# Neural-network predictions (not simulated directly)

Ni3HgS in Pma2 | ML-r2SCAN | plasma frequency: 2.7 eV
Hf6V3Cr3Te8N4 in Cm | ML-r2SCAN | heat of formation: -1.0 eV per atom
Sc12Zn9FeNi6Mo2 in Pm | ML-r2SCAN | rigidity modulus: 41 GPa
SrAl3V3TcIr5 in Cmmm, neutral missing iridium atom, Ir-rich | ML-r2SCAN | formation energy: 2.7 eV